These calculated values have been blurred a little, so none is exact

approximate HSE predicts that the H–H complex (Hᵢ–Hᵢ) in 4H-SiC has a pair binding energy (neutral defects, positive means attraction) of 2.75 eV.

approximate HSE gives the Y–Zr complex (Y_Hf–Zr_Hf) in monoclinic HfO₂ in #14 a pair binding energy (neutral defects, positive means attraction) of -0.1 eV.

approximate HSE gives the Y–vacancy complex (Y_Al–V_N) in wurtzite AlN in #186 a pair binding energy (Y_Al[0] + V_N[2+] ⇌ (Y_Al–V_N)[2+], positive means attraction) of 1.32 eV.

approximate HSE gives the Nb–P complex (Nb_Mo–P_S) in molybdenite (MoS₂) in #194 a pair binding energy (Nb_Mo[-] + P_S[-] + 2 h⁺ ⇌ (Nb_Mo–P_S)[0], positive means attraction) of 0.12 eV.

approximate HSE predicts that In on Ga's site next to Mg on Ga's site in zinc-blende GaAs in F-43m has a pair binding energy (EF at the VBM, positive means attraction) of 0.03 eV.

approximate HSE predicts that the Be–Mg complex (Be_In–Mg_In) in zincblende InP in #216 has a pair binding energy (neutral defects, positive means attraction) of -0.18 eV.

approximate HSE gives the Ta–vacancy complex (Ta_Hf–V_Hf) in monoclinic ordered Hf₀.₅Zr₀.₅O₂ in #7 (ordered alloy) (remark: v_Hf can rearrange into a lower defect) a pair binding energy (Ta_Hf[+] + V_Hf[4-] ⇌ (Ta_Hf–V_Hf)[3-], positive means attraction) of 0.55 eV.

approximate HSE gives the F–Zr complex (F_O–Zr_Y) in cubic Y₂O₃ a pair binding energy (F_O[-] + Zr_Y[+] ⇌ (F_O–Zr_Y)[0], positive means attraction) of 0.93 eV.

approximate HSE predicts that the Al–Ga complex (Al_Ga–Gaᵢ) in monoclinic Ga₂O₃ has a pair binding energy (neutral defects, positive means attraction) of -0.05 eV.

approximate HSE predicts that C on O's site next to F on O's site in monoclinic ZrO2 in P21/c has a pair binding energy (neutral defects, positive means attraction) of 2.07 eV.

approximate HSE gives the Al–vacancy complex (Al_Si–V_O) in orthorhombic Si₂N₂O in #36 a pair binding energy (EF at the CBM, positive means attraction) of -0.55 eV.

approximate HSE predicts that the Hf–Hf complex (Hf_Al–Hf_Al) in theta-Al₂O₃ in #12 has a pair binding energy (Hf_Al[+] + Hf_Al[+] ⇌ (Hf_Al–Hf_Al)[2+], positive means attraction) of -0.59 eV.

approximate HSE gives the Ga–Ga complex (Ga_In–Ga_In) in bixbyite In₂O₃ a pair binding energy (Fermi level at the host's own trapped hole's level, positive means attraction) of 0.06 eV.

approximate HSE predicts that the C–Ga complex (C_Si–Ga_Si) in diamond cubic Si in #227 has a pair binding energy (C_Si[0] + Ga_Si[-] ⇌ (C_Si–Ga_Si)[-], positive means attraction) of 0.58 eV.

approximate HSE gives the Sn–N complex (Sn_Ga–Nᵢ) in wurtzite GaN in #186 a pair binding energy (EF at midgap, positive means attraction) of -0.27 eV.

approximate HSE predicts that the Ti–H complex (Ti_Si–Hᵢ) in beta-Si₃N₄ has a pair binding energy (Ti_Si[-] + Hᵢ[+] ⇌ (Ti_Si–Hᵢ)[0], positive means attraction) of 0.98 eV.

approximate HSE gives N on O's site next to Nb on Sn's site in rutile SnO2 in P42/mnm a pair binding energy (N_O[0] + Nb_Sn[+] ⇌ (N_O–Nb_Sn)[+], positive means attraction) of 0.12 eV.

approximate HSE predicts that a vacancy of Zn next to a vacancy of Zn in wurtzite ZnO in P63mc has a pair binding energy (V_Zn[2-] + V_Zn[-] ⇌ (V_Zn–V_Zn)[3-], positive means attraction) of -0.25 eV.

approximate HSE predicts that the Ga–vacancy complex (Ga_Sb–V_Sb) in cubic GaSb (remark: Ga_Sb–v_Sb(-3) can rearrange into a lower defect; the host may rearrange around Ga_Sb–v_Sb(-3); Ga_Sb–v_Sb can rearrange into a lower defect; v_Sb(-1) can rearrange into a lower defect; v_Sb can rearrange into a lower defect) has a pair binding energy (Ga_Sb[2-] + V_Sb[-] ⇌ (Ga_Sb–V_Sb)[3-], positive means attraction) of 0.34 eV.

approximate HSE predicts that the N–Si complex (N_O–Si_Hf) in tetragonal HfSiO₄ in #141 has a pair binding energy (N_O[-] + Si_Hf[2-] ⇌ (N_O–Si_Hf)[3-], positive means attraction) of 0 eV.

approximate HSE predicts that the vacancy–H complex (V_Ge–Hᵢ) in diamond-cubic Ge has a pair binding energy (EF at midgap, positive means attraction) of 1.79 eV.

approximate HSE predicts that the Zr–Na complex (Zr_Si–Naᵢ) in α-quartz SiO₂ in #154 (remark: the host may rearrange around Zr_Si–Na_i(-1); the host may rearrange around Na_i(-1)) has a pair binding energy (EF at the CBM, positive means attraction) of 0.96 eV.

approximate HSE predicts that the Si–Sn complex (Si_Ga–Sn_Ga) in monoclinic ZnGaInO₄ in #10 (ordered alloy) has a pair binding energy (neutral defects, positive means attraction) of -0.29 eV.

approximate HSE predicts that Mg on Ti's site next to N on O's site in anatase TiO2 in I41/amd (remark: Mg_Ti–N_O(+5) has rearranged away from the named sites; Mg_Ti–N_O(+5) may not be converged; the host may rearrange around Mg_Ti(+2); the host may rearrange around N_O(+7); N_O(+7) may not be converged) has a pair binding energy (Fermi level at the host's own trapped hole's level, positive means attraction) of 0.77 eV.

approximate HSE predicts that O on P's site next to a vacancy of Ga in zinc-blende GaP in F-43m (remark: v_Ga can rearrange into a lower defect) has a pair binding energy (O_P[+] + V_Ga[-] ⇌ (O_P–V_Ga)[0], positive means attraction) of 1.8 eV.

approximate HSE gives Na on Sn's site next to Na on Sn's site in α-SnO in P4/nmm a pair binding energy (EF at midgap, positive means attraction) of -0.31 eV.

approximate HSE predicts that Na on Ca's site next to Y on Ca's site in CaF2 in Fm-3m has a pair binding energy (neutral defects, positive means attraction) of 8.55 eV.

approximate HSE predicts that the C–Mo complex (C_S–Mo_W) in tungstenite (WS₂) in #194 has a pair binding energy (C_S[0] + Mo_W[0] ⇌ (C_S–Mo_W)[0], positive means attraction) of 0.23 eV.